Estimated by a model fitted to DFT

Q: What does ML-estimated r2SCAN+rVV10 give for Os(0001) on ZrSi2(001) (C49 structure) (remark: this method has passed no lab check, and failed one on pairs that react)?
A: The work of separation is 4.07 J/m².

Q: What does ML-estimated r2SCAN+rVV10 give for Pm-3m YPd3(100) on Cmce Ga(111)?
A: The work of separation is 3.43 J/m².

Q: What does ML-estimated r2SCAN+rVV10 give for Cs<sub>2</sub>HgO<sub>2</sub>(001) on HfPdSn(100)?
A: The work of separation is 0.76 J/m².

Task: estimate the ML-estimated r2SCAN+rVV10 result for Nb<sub>5</sub>Te<sub>4</sub>(110) on Cu(100).
Answer: work of separation 1.48 J/m²